A fitted model's guesses for real and hypothetical materials (not calculations).

| formula | space group | system | functional | remark | result |
|---|---|---|---|---|---|
| Y$_3$Ta$_2$Ni$_{17}$Sn$_9$B$_4$ | P1, triclinic | - | ML-r2SCAN meta-GGA | - | estimated band gap 0.0 eV |
| CsCuUS$_3$ | Cmcm, orthorhombic | - | ML-HSE06 hybrid DFT | - | electronic permittivity 5.2 |
| ZnSiO$_3$ | Pnma, orthorhombic | (031) surface plane | ML-r2SCAN meta-GGA | - | ionization energy 7.1 eV |
| GeO$_2$ (100) (P4$_2$/mnm) on top of Nb$_2$O$_5$ (111) (C2/c) | - | - | ML-r2SCAN+rVV10 with HSE06 band edges | - | valence offset (film less substrate) -0.4 eV |
| Pa$_3$Ir$_3$Bi$_4$ | I$\bar{4}$3d, cubic | - | ML-r2SCAN meta-GGA | - | static dielectric constant 58 |
| LiY6NiS12 | R3m | - | ML-GGA-PBEsol | - | phonon-limited resistivity at 300 K 119 μΩ cm |
| LaSb3O9 | Cmcm | Mg on La's site | ML-DD-RSH-CAM | further charges may be stable | transition level above valence band (+1/0) 1.2 eV |
| MgAl2SiN4 | Pc | - | ML-HSE06+D3 | - | estimated band gap 5.7 eV |
| Lu$_7$AlO$_{12}$ | P$\bar{1}$, triclinic | (010) surface plane | an ML model of the study of adsorption in HSE06 (starting from r2SCAN's structures) | - | adsorption energy of H2O by HSE06 -1.1 eV |
| Au4Pt2Pd5 | P2/m | - | ML-r2SCAN meta-GGA | - | plasma frequency 4.6 eV |
| Te$_{87}$Si$_{13}$ glass | - | - | ML-r2SCAN+D3 | a learned potential made the glass | formation energy 0.1 eV/atom |
| CaTeSe$_3$ | Pnma, orthorhombic | - | ML-r2SCAN+rVV10 | - | bulk modulus 33 GPa |
| crystalline Hf$_3$YN$_4$ on a-HfO$_2$ | - | - | ML-r2SCAN meta-GGA | a learned potential made the glass | unrelaxed work of separation 2.6 J/m² |
| ThSiC$_2$ | P2$_1$2$_1$2$_1$, orthorhombic | - | ML-r2SCANh | - | static dielectric constant 28 |
| SrTa$_4$O$_{11}$ (10$\bar{1}$2) (P6$_3$22)/CdS (11$\bar{2}$0) (P6$_3$mc) stack | - | - | ML-r2SCAN+rVV10 | this method failed a lab check | work of separation 0.7 J/m² |
| Co$_6$GeSi | P4/mmm, tetragonal | - | ML-GGA-PBEsol | - | shear modulus 104 GPa |